Values estimated by a neural network for real and hypothetical materials (not first-principles results)

| Crystal | Functional | Remark | Young's modulus [GPa] |
|---|---|---|---|
| a-Ti0.5Ge0.23Si0.12Se0.15 | ML-r2SCAN+rVV10 | a learned potential made the glass | 111 |
| amorphous Ni0.74W0.14B0.12 alloy | ML-r2SCAN | a learned potential made the glass; the modulus is about 15% above a fully relaxed glass's | 146 |
| a-Si0.22Te0.16S0.62 | ML-r2SCAN+rVV10 | a learned potential made the glass | 12.7 |
| amorphous Si58B34Zr8 oxide | ML-r2SCAN+rVV10 | a learned potential made the glass | 49.1 |
| a-Al0.74Si0.17Mg0.09O1.54 | ML-r2SCAN+rVV10 | a learned potential made the glass | 136 |
| amorphous Si96Hf4 oxynitride with 19% N | ML-r2SCAN+rVV10 | a learned potential made the glass | 97 |
| a-Zr0.36Al0.27Ti0.24Sr0.13O1.735 | ML-r2SCAN+rVV10 | a learned potential made the glass | 117 |
| a-Li0.51In0.38Zr0.11O1.045 | ML-r2SCAN+rVV10 | a learned potential made the glass | 93 |
| amorphous In79Si15W6 oxide | ML-r2SCAN+rVV10 | a learned potential made the glass | 96 |
| a-Te0.82W0.11Mg0.07O2.04 | ML-r2SCAN+rVV10 | a learned potential made the glass | 47.5 |
| amorphous Ta50La36Si14 oxide | ML-r2SCAN+rVV10 | a learned potential made the glass | 82 |
| amorphous silicon tungsten oxynitride (W/(Si+W) = 0.05, N/(N+O) = 0.07) | ML-r2SCAN+rVV10 | a learned potential made the glass | 76 |